Output of a DFT surrogate (not first-principles results):

compound  symmetry  theory  remark  result
Ni2O7SeW  P4322, no. 95  ML-r2SCAN meta-GGA  -  r2SCAN-BTE orientationally averaged lattice thermal conductivity at 300 K in the isotopically pure limit 2.77 W m-1 K-1
1L GeSe supported on Rh(110)  -  ML-r2SCAN+rVV10  -  ideal work of separation (unrelaxed) 4.48 J m⁻²
a-Si0.9B0.1O0.43N1.01/1L MoS2 interface  -  ML-r2SCAN with hybrid band edges  a learned potential made the glass; this method failed a lab check  conduction band discontinuity (insulator relative to the semiconductor) 2.29 eV
BaO2(001) (I4/mmm) on top of Ga2O3(100) (C2/m)  -  ML-r2SCAN+rVV10  this method failed a lab check  work of interfacial separation 0.57 J m⁻²